Estimates, from a fitted model

For each compound: ML-estimated highest optical mode frequency [cm⁻¹]; ML-estimated thermal conductivity λ [W/(m K)]; ML-estimated shear modulus [GPa]; ML-estimated melting point T_m [K]
CaGd₂CuO₅: 671 2.4 64 2100
CuBi₂Cl: 188 5.1 13.1 650
YAl₃Ga₄O₁₂: 812 4.6 99 1900
Zn(CAl)₂: 738 10 97 1800
Si6MoH6Se2N4 [P212121]: 2110 4.6 19.5 890
EuAsS₄ [I4₁/amd, tetragonal]: 454 2.1 15.5 1000
Mo₀.₀₅W₀.₉₅: 245 130 161 3400
Na2PtCl4: 337 1.1 9.2 710
NaCr(CO₃)₂ [C2/c, monoclinic]: 1555 4.2 40.5 1200
SNi₀.₈₅Co₀.₁₅ [Pm3̄m, cubic]: 369 9 49.6 1300
Cs₂BiO₆: 836 1.1 10.1 830
Zn₁.₆₁Ti₁.₃₉O₄: 710 3.5 68 1700
GdGaCl: 272 2.9 28.0 1300
Tb₀.₉₅Ga₀.₀₅AsO₄: 885 7.3 56 1900
Ho2O2(WO4) [C2/c]: 865 2.8 73 2200
Te₀.₂₇Se₀.₇₃ [P1, triclinic]: 221 1.3 12.7 580